Learned estimates of DFT results for known or invented materials (not calculations):

We ran ML-r²SCAN on GdPdH3 in Pmc21 and found that its CIELAB lightness is 65.8.

When Mo16SiC8As7 in P-6m2, hexagonal is calculated with ML-r²SCAN, the cell volume per atom is 13.0 Å³/atom.

When Cs3Mo2O8 in C2/c, monoclinic is calculated with ML-r2SCAN+U, the magnetization M is 0.058 μB/atom.

We ran ML-r2SCAN+SOC on C7H18Br2N4OPdSe in P-1, triclinic and found that its CB spin splitting is 0.0 meV.

We ran ML-r2SCAN shifted to the HSE06 gap+SOC on RbSbGeO4 in P2_1/m, monoclinic and found that its Vd is 25.1.

When Si2S3 in P-31m (at 300 K) is calculated with ML-r2SCAN+rVV10, the CV/V is 1.56 MJ/(m³ K).

When GdZn2Sn4BiSe10 in P21 is calculated with ML-r2SCAN+rVV10, the estimated smallest direct band-gap energy Eg,dir is 1.03 eV.

When ScNi4Co in Cmmm, orthorhombic is calculated with ML-r²SCAN, the bulk modulus divided by modulus of rigidity is 2.16.